# Output of a DFT surrogate (not calculations)

With ML-r²SCAN shifted to the HSE06 gap, we obtain for KCa₄(BO₃)₃ (#40) a refractive index n (λ = 589 nm) of 1.72.